Estimated by a model fitted to DFT

At the ML-r2SCAN+rVV10 level, P4/mmm MnAl(001) on P63/mcm Zr5Si3(10-10) shows a work of separation (WoS) of 3.8 J/m2.
At the ML-r2SCAN+rVV10 level, Ni₃C(011̄2) [R3̄c]/TaB(001) [Cmcm] shows a work of separation (WoS) of 5.7 J/m2.
According to ML-r2SCAN+rVV10, NbSb₂(201̄) [C2/m]/ThSe₂(101) [Pnma] (remark: this method failed a lab check: work of separation) has a work of separation (WoS) of 0.5 J/m2.
According to ML-r2SCAN+rVV10, Co₂FeAl(100) [Fm3̄m]/PrOI(001) [P4/nmm] (remark: this method failed a lab check: work of separation) has a work of separation (WoS) of 0.8 J/m2.
At the ML-r2SCAN+rVV10 level, Cu(100) [Fm3̄m]/Nb₂Se(001) [C2/m] shows a work of separation (WoS) of 1.7 J/m2.
At the ML-r2SCAN+rVV10 level, LiPd(101̄0) [P6̄m2]/FeNi₃(111) [Pm3̄m] shows a work of separation (WoS) of 3.4 J/m2.
According to ML-r2SCAN+rVV10, Hf(0001) on BaF2(111) (fluorite structure) (remark: this method failed a lab check: a work of adhesion's change between two substrates) has an interfacial cleavage energy of 0.8 J/m2.
According to ML-r2SCAN+rVV10, Ta₂GaC(0001) [P6₃/mmc]/Ba₂CaWO₆(101) [I4/m] (remark: this method failed a lab check: work of separation) has a work of separation (WoS) of 1 J/m2.